Q: What does ML-r2SCAN+rVV10 give for Sn4Bi4Se3 in R-3m, rhombohedral (remark: without LO-TO splitting)?
A: The highest phonon wavenumber at q = 0 (without LO–TO splitting) is 154 1/cm.

Task: estimate the ML-r2SCAN result for KNaNdTaO5 in P4/nmm, tetragonal (remark: without LO-TO splitting).
Answer: highest phonon wavenumber at q = 0 (without LO–TO splitting) 828 1/cm

Q: What does ML-r2SCAN+rVV10 give for Ga2S3 in Cc, monoclinic (remark: without LO-TO splitting)?
A: The highest phonon wavenumber at q = 0 (without LO–TO splitting) is 416 1/cm.

Task: estimate the ML-r2SCAN+rVV10 result for Cs2MnF8 in Pnma (remark: without LO-TO splitting).
Answer: highest phonon wavenumber at q = 0 (without LO–TO splitting) 712 1/cm

Task: estimate the ML-r2SCAN result for MnIn14TcO24 in P-1, triclinic (remark: without LO-TO splitting).
Answer: highest phonon wavenumber at q = 0 (without LO–TO splitting) 656 1/cm

Q: What does ML-r2SCAN+U give for La2TaMoO6 in C2/m, monoclinic (remark: without LO-TO splitting)?
A: The highest phonon wavenumber at q = 0 (without LO–TO splitting) is 696 1/cm.

Q: What does ML-r2SCAN give for Ba2Sc2O5 in Ima2 (remark: without LO-TO splitting)?
A: The highest phonon wavenumber at q = 0 (without LO–TO splitting) is 696 1/cm.

Task: estimate the ML-r2SCAN+U result for MnFe2Sb2(VO4)6 in R-3, rhombohedral (remark: without LO-TO splitting).
Answer: highest phonon wavenumber at q = 0 (without LO–TO splitting) 1016 1/cm

Q: What does ML-r2SCANh give for ZnTiO3 in R-3, rhombohedral (remark: without LO-TO splitting)?
A: The highest phonon wavenumber at q = 0 (without LO–TO splitting) is 723 1/cm.

Q: What does ML-r2SCAN+U+rVV10 give for TaF5 in Pbcm, orthorhombic (remark: without LO-TO splitting)?
A: The highest phonon wavenumber at q = 0 (without LO–TO splitting) is 779 1/cm.

Q: What does ML-r2SCAN give for Ti3Mg in Pm-3n, cubic (remark: without LO-TO splitting)?
A: The highest phonon wavenumber at q = 0 (without LO–TO splitting) is 306 1/cm.

Task: estimate the ML-r2SCAN result for Na4SrCaTa4O14 in I4/mmm (remark: without LO-TO splitting).
Answer: highest phonon wavenumber at q = 0 (without LO–TO splitting) 898 1/cm